A fitted model's guesses for known or invented materials (not simulated directly)

compound  symmetry  case  method  E_form [eV]
monoclinic N4 Nb9 Sb8 Sc3  Cm  neutral vacant nitrogen site, N-rich conditions  ML-DFT (r2SCAN)  3.3
rhombohedral Al1 Ga40 La2 Ti6 V1  R3m  neutral vacant lanthanum site, La-rich conditions  ML-DFT (r2SCAN)  3.1